Machine-learning estimates for known or invented materials (not simulated directly)

ML-DFT-r2SCAN run on rhodium magnesium arsenide (RhMg4As2) (Cmmm, no. 65) finished: plasma energy = 3.52 eV
ML-DFT-r2SCAN run on Fe3Ru4Au (Pmmm) finished: plasma energy = 3.84 eV
ML-DFT-r2SCAN run on Fe5Co2Ir5Pt12 (P4mm) finished: plasma energy = 4.09 eV
ML-DFT-r2SCAN run on Y-Au-Ga compound Y2Au3Ga5 (Cm, no. 8) finished: plasma energy = 3.74 eV
ML-DFT-r2SCAN run on silver germanide (Ag3Ge5) (Cmcm, no. 63) finished: plasma energy = 4.59 eV
ML-DFT-r2SCAN run on Fe-Co-Ir compound Fe4CoIr3 (R3m, no. 160) finished: plasma energy = 4.43 eV
ML-DFT-r2SCAN run on Ca-Al-Sn compound Ca4AlSn3 (Pmm2, no. 25) finished: plasma energy = 2.41 eV
ML-DFT-r2SCAN run on Nb-Co-Al compound NbCoAl2 (P4/mmm, no. 123) finished: plasma energy = 4.33 eV
ML-DFT-r2SCAN run on Y3ScGe2C (Immm) finished: plasma energy = 1.07 eV
ML-DFT-r2SCAN run on Al-Zn-Ag-Rh compound Al3Zn3AgRh2 (C2/m, no. 12) finished: plasma energy = 5.19 eV
ML-DFT-r2SCAN run on lanthanum aluminum zinc germanide (La3Al2Zn2Ge4) (Immm, no. 71) finished: plasma energy = 3.43 eV
ML-DFT-r2SCAN run on SrPb (P4/mmm) finished: plasma energy = 5.59 eV
ML-DFT-r2SCAN run on Ba-Mg-In-Au compound Ba7Mg4In8Au6 (P4_2/mmc, no. 131) finished: plasma energy = 2.57 eV
ML-DFT-r2SCAN run on Sc-Nb-In-Fe compound Sc3Nb9InFe6 (Cmmm, no. 65) finished: plasma energy = 2.56 eV
ML-DFT-r2SCAN run on La-Y compound La5Y3 (I4/mcm, no. 140) finished: plasma energy = 2.42 eV
ML-DFT-r2SCAN run on Cr-Au-Al compound CrAuAl2 (Fm-3m, no. 225) finished: plasma energy = 5.04 eV
ML-DFT-r2SCAN run on MoFe6As4 (I4mm) finished: plasma energy = 1.70 eV
ML-DFT-r2SCAN run on Y2Fe3Co14 (R-3m) finished: plasma energy = 3.54 eV
ML-DFT-r2SCAN run on Nb3MnRu4 (Pmmm) finished: plasma energy = 3.49 eV
ML-DFT-r2SCAN run on V-Ni-Sn compound VNi14Sn (Cmmm, no. 65) finished: plasma energy = 3.17 eV
ML-r2SCAN+rVV10 run on tin niobium selenide (SnNb2Se6) (C2/m, no. 12) finished: plasma energy = 2.25 eV
ML-DFT-r2SCAN run on gallium nickel iridium silicide (Ga2NiIr3Si4) (P-4m2, no. 115) finished: plasma energy = 4.47 eV
ML-DFT-r2SCAN run on MoGeAs (C2/m, no. 12) finished: plasma energy = 1.31 eV
ML-r2SCAN+rVV10 run on Cu2NiSbS4 (I-42m) finished: plasma energy = 1.54 eV
ML-DFT-r2SCAN run on Tl6In23 (Fm-3m) finished: plasma energy = 4.83 eV
ML-DFT-r2SCAN run on TaMn3B2 (R3) finished: plasma energy = 1.96 eV
ML-DFT-r2SCAN run on ThSrGaSi (Amm2) finished: plasma energy = 2.45 eV
ML-DFT-r2SCAN run on DyPtSb (P-6) finished: plasma energy = 1.35 eV
ML-DFT-r2SCAN run on Mg7Ag3 (C2/m) finished: plasma energy = 6.74 eV
ML-DFT-r2SCAN run on lanthanum iridium zirconium silicide (La2IrZrSi) (P4/nmm, no. 129) finished: plasma energy = 3.03 eV
ML-DFT-r2SCAN run on La-Rh-Pt compound La3RhPt (P2_1/m, no. 11) finished: plasma energy = 2.45 eV
ML-DFT-r2SCAN run on La-Ir-Ga compound La2IrGa (P2_1/m, no. 11) finished: plasma energy = 3.02 eV